Neural-network predictions for materials that may not exist (not simulated directly)

With ML-r²SCAN, we obtain for Sc2HfN2I [Pm] an estimated bandgap energy of 0.00 eV. With an ML model of a dielectric-dependent hybrid+SOC, we obtain for Sr0.5Pb0.5SnO3/Sr0.5Pb0.5Zr0.25Ti0.75O3 on SrTiO3(001) (remark: this method failed a lab check) a valence band offset Ev(Sr0.5Pb0.5SnO3) − Ev(Sr0.5Pb0.5Zr0.25Ti0.75O3) of -0.33 eV. With ML-r2SCAN+U and HSE06, we obtain for SnVF6 [R-3] a high-frequency dielectric constant of 2.49. Calculations on Zr2Co2SnTe [P-4m2] with ML-r2SCAN+rVV10 yield an E_f of -0.66 eV per atom.